Output of a DFT surrogate for materials that may not exist:

ML-DFT-HSE06 run on Ni2O3 (R-3), (01-12) surface, from the bulk band edges finished: ionization potential = 7.03 eV
ML-DFT-HSE06 run on MgZnSe2 (Pmc21), (100) surface, from the bulk band edges finished: ionization potential = 6.62 eV
ML-DFT-r2SCAN run on rhombohedral Ba6SrHf(BO3)6 (10-14) surface (R-3), from the bulk band edges finished: ionization potential = 5.13 eV
ML-r2SCAN+rVV10 run on orthorhombic antiperovskite Ba3SiO (100) surface, from the bulk band edges finished: ionization potential = 1.75 eV
ML-r2SCAN+rVV10 run on cubic Cs2TcBr6 (211) surface (Fm-3m), from the bulk band edges finished: ionization potential = 6.48 eV
ML-DFT-HSE06 run on trigonal Ba3SrNb2O9 (0001) surface (P-3m1), from the bulk band edges finished: ionization potential = 3.37 eV
ML-r2SCAN+U run on NdMnO3 (Pnma), (010) surface, from the bulk band edges (remark: 4f levels left out) finished: ionization potential = 4.71 eV
ML-DFT-r2SCAN run on monoclinic LiRu(SO4)2 (001) surface (C2/m), from the bulk band edges finished: ionization potential = 5.10 eV